Surrogate-model predictions

Calculations on the Fe interstitial as a nearest neighbour of Nb on the Ge sublattice in germanium with estimated HSE06 (remark: shallow levels aren't counted) yield a +1/0 level relative to the VBM of 0.5 eV.
Calculations on Sc on Ga's site next to interstitial vanadium (V, which isn't a vacancy) in beta-Ga2O3 (C2/m) with ML-estimated DFT-HSE06 (remark: shallow levels aren't counted) yield an E(+/0) - E_VBM of 3.91 eV.
Calculations on the 1NN complex of one N atom in an interstitial position with Hf on the Ga sublattice in wurtzite GaN (P63mc) with ML-estimated HSE06 (remark: shallow levels aren't counted) yield a thermodynamic charge transition level (+1/0) from the valence band of 1.7 eV.
Calculations on Sb on C's site next to a vacancy of C in diamond (C) with estimated HSE06 (remark: shallow levels aren't counted) yield a transition level for +1/0 relative to the VBM of 1.07 eV.
With ML-predicted HSE06, we obtain for a Sn_Si substitution paired with an extra, interstitial N atom in zircon-type HfSiO4 (remark: shallow levels aren't counted) a transition level above valence band (0/-1) of 3.08 eV.
With ML-HSE06, we obtain for the first-neighbour pair formed by K at an interstitial site and P at a site normally held by Si in α-quartz SiO2 (P3221) (remark: shallow levels aren't counted) a transition level above valence band (0/-2) of 7.41 eV.
With ML-predicted HSE06, we obtain for As on Si's site next to interstitial Cu in silicon (remark: shallow levels aren't counted) a thermodynamic charge transition level (+1/0) from the valence band of 0.76 eV.
With surrogate HSE06, we obtain for a complex of arsenic at an aluminum site and lithium substituting for aluminum in wurtzite AlN (remark: shallow levels aren't counted) a transition level above valence band (0/-2) of 4.16 eV.
Calculations on substitutional zirconium on the zinc sublattice beside a tungsten atom occupying an indium site in crystalline InGaZnO4, with Ga and Zn ordered in rows with ML-estimated HSE06 (remark: shallow levels aren't counted) yield a +5/+4 level, VBM-referenced of 1.58 eV.
Calculations on the 1NN complex of B occupying one C site with Pd on the Si sublattice in 4H-SiC with ML-HSE06 (remark: shallow levels aren't counted) yield a E(0/-1) − E_VBM of 1.26 eV.
Calculations on a vacancy on the In site paired with an extra, interstitial Li atom in ZB InP with ML-predicted HSE06 (remark: shallow levels aren't counted) yield a thermodynamic 0/-1 level above the valence band of 0.28 eV.
Calculations on Te at a S site beside a F atom occupying a S site in bulk 2H-MoS2 with surrogate HSE06 (remark: shallow levels aren't counted) yield a ε(0/-1) − E_V of 1.18 eV.
With surrogate HSE06, we obtain for Hf on Ti's site next to interstitial C in anatase TiO2 (remark: shallow levels aren't counted) a thermodynamic charge transition level (+2/+1) from the valence band of 3.31 eV.
Calculations on a single W atom replacing Hf immediately neighbouring one B atom in place of a host Zr atom in HfZrO4 (Pc) (an ordered alloy) with ML-HSE06 (remark: shallow levels aren't counted) yield a transition level above valence band (-1/-2) of 4.85 eV.
With estimated HSE06, we obtain for Mg on Hf's site next to O on Hf's site in polar orthorhombic HfO2 (remark: shallow levels aren't counted) a E(-1/-2) − E_VBM of 1.77 eV.
With estimated HSE06, we obtain for the first-neighbour pair formed by the Sn_Al substitutional defect and a single As atom replacing O in α-Al2O3 (remark: shallow levels aren't counted) a position of the +4/+3 level above the VBM of 1.02 eV.